# Surrogate-model predictions for real and hypothetical materials

Within ML-r²SCAN with HSE06 band edges, interstitial O in CaBi6V4O20 (P-1) (in the growth that favours it most) (remark: further charges may be stable) is found to have a defect formation enthalpy with the Fermi energy at midgap of 1.5 eV. The (21-30) face of Zr6CoSe2 (zirconium cobalt selenide) (P-62m, hexagonal) was studied in ML-r²SCAN, where its surface energy equals 1.5 J m⁻². Within ML-r²SCAN, Sc6SrTe2 (scandium strontium telluride) (P-62m, hexagonal) is found to have a modulus of elasticity in shear of 33 GPa. the InxGa1−xAs (x = 0.375)–Al0.5Ga0.5As0.375Sb0.625 heterointerface, coherently strained to (001)-oriented GaSb was studied in ML-HSE06+SOC (remark: this method failed a lab check), where its Ev(In0.375Ga0.625As) - Ev(Al0.5Ga0.5As0.375Sb0.625) equals 0.0 eV. Dy3Ag3Bi4 (I-43d) (at 300 K) was studied in ML-r²SCAN, where its lattice thermal conductivity κ_pure of isotopically pure material equals 1.0 W/m-K. Within ML-r²SCAN+rVV10, the (11-20) face of Cu27Se20 (copper selenide) (R3m, rhombohedral) is found to have a surface energy of 0.5 J m⁻². Within ML-HSE06+SOC, the Cd0.625Mg0.375S0.5625Te0.4375–CdxMg1−xSe (x = 0.75) heterointerface, coherently strained to (110)-oriented InAs (remark: this method failed a lab check) is found to have an Ec(Cd0.75Mg0.25Se) - Ec(Cd0.625Mg0.375S0.5625Te0.4375) of -0.3 eV. the MoB (112) (α-MoB type)–TiAl (101) interface was studied in ML-r²SCAN+rVV10 (remark: this method failed a lab check), where its ideal work of separation equals 4.1 J m⁻². silicon barium boron oxynitride glass (Ba/(Si+Ba+B) = 0.34, B/(Si+Ba+B) = 0.1, N/(N+O) = 0.15) was studied in ML-r²SCAN with HSE06's shift (remark: a learned potential made the glass; this method failed a lab check), where its estimated Tauc gap energy ET equals 5.3 eV. In0.68Ga0.17Zn0.15O1.42 glass was studied in ML-r²SCAN (remark: a learned potential made the glass), where its ε(0) equals 15. The (010) face of U4MnV5Co3Sb15 (P1, triclinic) was studied in ML-RPBE, where its RPBE adsorption energy of HCOO equals -1.9 eV. Within ML-r²SCAN, a Ta3Hf electrode on a-HfSiO4 (remark: a learned potential made the glass) is found to have an unrelaxed work of separation of 2.5 J m⁻². Within ML-r²SCAN+U, RhSO4·H2O (C2/c, monoclinic) (remark: without LO-TO splitting) is found to have a highest phonon wavenumber at q = 0 (without LO–TO splitting) of 3348 1/cm. ordered Ca0.5Sr0.5O (R-3m, rhombohedral) was studied in ML-r²SCAN, where its static k value equals 16. Within ML-r²SCAN, O2CaZn4Ga3 (P-4m2, tetragonal) is found to have an estimated band gap of 0.0 eV. Within ML-r²SCAN+rVV10 with HSE06 band edges, orthorhombic Ag3PS4 (100) grown on hexagonal BN (0001) is found to have an Ev(Ag3PS4) - Ev(BN) of 0.9 eV. Within ML-r²SCAN, HfN/Ge (111) is found to have an interfacial energy σ of 1.3 J m⁻². Within ML-r²SCAN, B0.85Y0.15O1.5 glass (remark: a learned potential made the glass) is found to have an ε(0) of 5.9. H solute in Ag at 800 K was studied in ML-r²SCAN, where its free energy of grain boundary segregation equals 0.0 eV. Within ML-r²SCAN+rVV10, the Ti-terminated Ti2SC (0001) (211 MAX type)–Pt (111) interface (remark: this method failed a lab check) is found to have an ideal work of separation of 5.9 J m⁻². Ta0.67Al0.33O2.17 glass was studied in ML-r²SCAN+rVV10 (remark: a learned potential made the glass), where its Young modulus equals 98 GPa. Within ML-HSEsol, Ca3BiP (calcium bismuth phosphide) (Cmmm, orthorhombic) (remark: without LO-TO splitting) is found to have a highest phonon wavenumber at q = 0 (without LO–TO splitting) of 340 1/cm. Within ML-r²SCAN, intermetallic Sc2NiIrGa4 (Amm2, orthorhombic) is found to have a modulus of elasticity in shear of 54 GPa. La0.57Si0.36Ti0.07O1.715 glass was studied in ML-r²SCAN (remark: a learned potential made the glass), where its estimated electronic band gap taking tail states into account equals 3.9 eV. intermetallic Mn17V12 (I-43m, cubic) was studied in ML-r²SCAN, where its heat of formation equals -0.1 eV/atom. Si0.23C0.4O0.13H0.24 glass (ρ = 2.637 g/cm³) was studied in ML-r²SCAN (remark: a learned potential made the glass), where its ε(0) equals 8. Within ML-r²SCAN, H solute in Ag at 600 K is found to have a free energy of grain boundary segregation of 0.0 eV. Neutral v_O in Ti2GeO5 (P-3, trigonal) (oxygen-rich environment) was studied in ML-r²SCAN, where its formation energy equals 4.9 eV. Mo0.38As0.31Te0.31 glass was studied in ML-r²SCAN+rVV10 (remark: a learned potential made the glass), where its energy of formation from the elements equals -0.1 eV/atom. the ScPO4 (100) (zircon type)–La (111) interface was studied in ML-r²SCAN+rVV10 (remark: this method failed a lab check), where its ideal work of separation equals 1.1 J m⁻². O migration by the vacancy mechanism in MgHfO3 (R3c) (charge: -2, path: the easiest) was studied in ML-r²SCAN on a learned potential's paths, where its E_mig equals 1.0 eV. V solute in Co at 600 K was studied in ML-r²SCAN, where its free energy of grain boundary segregation equals -0.2 eV.